Compound  Symmetry  Method  Result
SrCN<sub>2</sub> (strontium carbodiimide)  Pnma, orthorhombic  ML-r2SCAN  electronic contribution to the dielectric constant 3.01
Lu2Fe4O9  Pbam  ML-r2SCAN+U and PBEsol+U  electronic contribution to the dielectric constant 5.84
Sr<sub>2</sub>ZnSeO<sub>6</sub>  R-3, rhombohedral  ML-r2SCAN and HSE06  electronic contribution to the dielectric constant 3.89
Gd<sub>2</sub>V<sub>2</sub>O<sub>2</sub>Se<sub>3</sub>  R-3m, rhombohedral  ML-r2SCAN  electronic part of the relative permittivity at the r²SCAN level 7.74
Bi12TiO20  I23  ML-r2SCAN  electronic part of the relative permittivity at the r²SCAN level 5.69
LuHO (lutetium hydride oxide)  F-43m, cubic  ML-HSE06  electronic contribution to the dielectric constant 4.30
MgSe (magnesium selenide)  R3m, rhombohedral  ML-r2SCAN  electronic contribution to the dielectric constant 4.23
Ni7GeO2F16  P2/c  ML-r2SCAN+U+rVV10 and HSE06  electronic contribution to the dielectric constant 2.53
Al<sub>2</sub>Te<sub>2</sub>O<sub>9</sub>  P2<sub>1</sub>/c, monoclinic  ML-r2SCAN  electronic part of the relative permittivity at the r²SCAN level 3.74
KLiSe  P4/nmm, tetragonal  ML-r2SCAN  electronic part of the relative permittivity at the r²SCAN level 3.72
MnGaSO<sub>4</sub>  Imma, orthorhombic  ML-HSE06  electronic contribution to the dielectric constant 3.65
ZnIr2Se4  Fd-3m  ML-r2SCAN  electronic contribution to the dielectric constant 12.5
RbHg2Br5  P21/m  ML-r2SCAN  electronic contribution to the dielectric constant 3.89
RbBa<sub>4</sub>Mg<sub>3</sub>B<sub>13</sub>O<sub>27</sub>  Immm, orthorhombic  ML-r2SCAN  electronic contribution to the dielectric constant 2.61
BaGe(BO<sub>3</sub>)<sub>2</sub>  R-3, rhombohedral  ML-r2SCAN  electronic contribution to the dielectric constant 3.11
BRhO3  R-3  ML-r2SCAN  electronic contribution to the dielectric constant 6.71
Li<sub>2</sub>CeBiSe<sub>4</sub>  R-3, rhombohedral  ML-HSE06  electronic contribution to the dielectric constant 6.87
ZnRhO<sub>2</sub>  C2/m, monoclinic  ML-r2SCAN  electronic part of the relative permittivity at the r²SCAN level 9.5
C9H14AgN5S3  P-1  ML-r2SCAN  electronic part of the relative permittivity at the r²SCAN level 3.06
AcScH<sub>4</sub>Br<sub>2</sub>  I-42d, tetragonal  ML-HSE06  electronic contribution to the dielectric constant 5.00
SrAg<sub>2</sub>O<sub>4</sub>  Immm, orthorhombic  ML-r2SCAN  electronic contribution to the dielectric constant 6.47
TiVO<sub>3</sub>  Imma, orthorhombic  ML-HSE06  electronic contribution to the dielectric constant 7.30
Au<sub>2</sub>S (aurous sulfide)  C2, monoclinic  ML-r2SCAN and r2SCAN+rVV10  electronic contribution to the dielectric constant 10.0
InGeAsSe  P3m1, trigonal  ML-r2SCAN and r2SCAN+rVV10  electronic contribution to the dielectric constant 10.1